ML-r2SCAN meta-GGA gives In$_{2}$MgTe$_{4}$ (Fd$\bar{3}$m) a F$_{vib}$(100 K) of 12 meV atom⁻¹.

ML-r²SCAN+U+rVV10 gives I$_{2}$Mn (R$\bar{3}$m) a F$_{vib}$(100 K) of 8 meV atom⁻¹.

ML-r²SCAN+rVV10 predicts that Ag$_{2}$Ba$_{2}$HfTe$_{5}$ (C2/m) has a F$_{vib}$(100 K) of 6 meV atom⁻¹.

ML-r²SCAN+U predicts that O$_{7}$Pt$_{3}$Zn (R$\bar{3}$) has a F$_{vib}$(100 K) of 73 meV atom⁻¹.